According to ML-r2SCAN+rVV10, F-43m InSb(100) on F-43m BN(100) (remark: this method failed a lab check) has an ideal work of separation of 1.29 J/m2.
According to an ML model of a dielectric-dependent hybrid + spin-orbit coupling, the Ba$_x$Sr$_{1-x}$TiO$_3$ (x = 0.5)/CaZr$_x$Sn$_{1-x}$O$_3$ (x = 0.75) heterojunction, coherently strained to (001)-oriented Sr$_{0.5}$Ca$_{0.5}$ZrO$_3$ (remark: this method failed a lab check) has a hole barrier from Ba$_{0.5}$Sr$_{0.5}$TiO$_3$ into CaZr$_{0.75}$Sn$_{0.25}$O$_3$ of 0.98 eV.
At the ML-r2SCAN+U level, NiO$_7$SbTc in #147 (remark: without LO-TO splitting) shows a highest Γ-point phonon frequency of 915 cm^-1.
At the ML-DFT (r2SCAN) level, NbSe$_3$Zr in #11 shows a compression modulus of 69 GPa.
According to ML-r2SCAN+rVV10 with HSE06 band edges, the Cs$_2$PtC$_2$(10$\bar{1}$0) [P$\bar{3}$m1]/Gd$_3$NbO$_7$(100) [Cmcm] heterojunction (remark: 4f levels left out) has a hole barrier from Cs$_2$PtC$_2$ into Gd$_3$NbO$_7$ of 2.24 eV.
According to ML-r2SCAN+U on a learned potential's paths, oxygen vacancy migration in O$_4$PSr$_2$ in #139 (ion charge: -2, path: the easiest) has a migration barrier E$_m$ of 1.05 eV.
According to an ML model of a dielectric-dependent hybrid + spin-orbit coupling, the YScO$_3$/KTa$_x$Sb$_{1-x}$O$_3$ (x = 0.25) heterojunction, coherently strained to (001)-oriented SrTiO$_3$ (remark: this method failed a lab check) has a hole barrier from YScO$_3$ into KTa$_{0.25}$Sb$_{0.75}$O$_3$ of 0.61 eV.
At the ML-r2SCAN with HSE06's shift level, amorphous Al58B42 oxynitride with 21% N (remark: a learned potential made the glass; this method failed a lab check) shows an estimated optical band gap (Tauc) of 5.53 eV.
At the ML-HSE06 + spin-orbit coupling level, the In$_{0.625}$Al$_{0.25}$Ga$_{0.125}$As/In$_{0.1875}$Al$_{0.8125}$As$_{0.5}$Sb$_{0.5}$ heterojunction, coherently strained to (001)-oriented InP (remark: this method failed a lab check) shows an electron barrier from In$_{0.625}$Al$_{0.25}$Ga$_{0.125}$As into In$_{0.1875}$Al$_{0.8125}$As$_{0.5}$Sb$_{0.5}$ of 0.78 eV.
According to ML-r2SCAN+rVV10, TlCaScBr6 in P-31c has a m$_h$ of 0.72 m_0.
According to ML-r2SCAN+rVV10, P-42m AgIn5Se8(001) on P21/c La2SiO5(100) (remark: this method failed a lab check) has an ideal work of separation of 0.58 J/m2.
At the ML-hybrid DFT (HSE06) level, a (011)-oriented surface of O$_6$Pb$_2$SbY in #2 (from the bulk band edges) shows an ionization potential of 5.86 eV.
At the ML-DFT (r2SCAN) level, a neutral Y vacancy in Ba3YTe2O9 in P-3m1 (Y-rich) shows an energy of formation of 6.87 eV.
At the ML-DFT (r2SCAN) level, LiAgZn14 intermetallic in Amm2 shows a compression modulus of 86 GPa.
According to ML-DFT (r2SCAN), the neutral V$_\text{Ge}$ defect in Ca$_3$Ge$_5$Mg$_2$Mn$_{10}$N$_{20}$ in #5 (Ge-rich growth conditions) has an energy of formation of 2.14 eV.
According to ML-DD-RSH-CAM with spin-orbit coupling, NaCdAgSnTeS3 in P-1 has an estimated energy band gap of 2.20 eV.